Estimated by a model fitted to DFT

With estimated r²SCAN+rVV10, we obtain for CuAu(101) on In2O3(01−12) (corundum structure) (remark: this method failed a lab check: a work of adhesion's change between two substrates) an interfacial work of separation of 1.51 J m-2.
Calculations on Ni3Sn4 (100) (C2/m) with a TiSb2 (101) (I4/mcm) overlayer with estimated r²SCAN+rVV10 yield an interfacial work of separation of 2.36 J m-2.
With estimated r²SCAN+rVV10, we obtain for Fm-3m Fe3Al(100) on P63/mmc Ti2AlN(0001) an interfacial work of separation of 4.25 J m-2.
With estimated r²SCAN+rVV10, we obtain for TbHg (111) (Pm-3m) with a La10Si8O3 (10-10) (P6/mmm) overlayer an interfacial work of separation of 1.99 J m-2.